Compound & Space group & Method & Static dielectric constant ε$_{0}$ \\
\hline
TaCuGePtO$_{7}$ & P2$_{1}$/c, no. 14 & ML-r2SCAN+U and HSE06 & 19 \\